Calculated results with some random noise added

Substitutional Sr on the Zr site next to substitutional Ga on the Zr site in monoclinic ZrO$_{2}$ was studied in approximate HSE (remark: the host may rearrange around Ga_Zr–Sr_Zr(-1)), where its (3−/−) charge transition level above the VBM equals 2.23 eV.
A missing C atom next to substitutional P on the C site in 4H-SiC was studied in approximate HSE, where its (−/+) charge transition level above the VBM equals 2.33 eV.
A H interstitial next to substitutional F on the O site in α-Al$_{2}$O$_{3}$ in No. 167 was studied in approximate HSE (remark: a lower state of F_O–H_i(+3) may be missing), where its (2+/3+) charge transition level above the VBM equals 0.32 eV.
A Co interstitial next to substitutional C in diamond cubic Si in No. 227 was studied in approximate HSE, where its (0/+) charge transition level above the VBM equals 0.6 eV.
Substitutional O next to substitutional Al in cubic diamond (C) was studied in approximate HSE (remark: Al_C–O_C(-3) may not be converged; at or just beyond a band edge in HSE06), where its (3−/2−) charge transition level above the VBM equals 5.73 eV.
A H interstitial next to substitutional Mg on the Al site in wurtzite AlN in No. 186 was studied in approximate HSE, where its (0/+) charge transition level above the VBM equals 0.11 eV.
Within approximate HSE, a missing O atom next to substitutional W on the Hf site in m-HfO$_{2}$ is found to have a (2−/−) charge transition level above the VBM of 5.06 eV.
Within approximate HSE, a missing Hf atom in ordered Hf$_{0.5}$Zr$_{0.5}$O$_{2}$ in No. 7 (ordered arrangement of the alloy atoms) (remark: v_Hf(0) can rearrange into a lower defect; the host may rearrange around v_Hf(0); the host may rearrange around v_Hf(-1); v_Hf can rearrange into a lower defect) is found to have a (−/0) charge transition level above the VBM of 1.8 eV.